## CsLuCdSe3 (Cmcm, No. 63), neutral Se vacancy, in the selenium-rich limit
ML-r2SCAN+rVV10 results
energy of formation: 2.68 eV

## Cs4BeAl3Ti3O12(TaO4) (P1, No. 1), neutral O vacancy, in the oxygen-rich limit
ML-DFT-r2SCAN results
energy of formation: 5.88 eV